Within ML-DFT (r2SCAN), La3IrGa3Ge2 (space group P-62m) is found to have an absorption cross section per unit volume of a small sphere in water from 700 to 1350 nm of 2.94 μm²/μm³.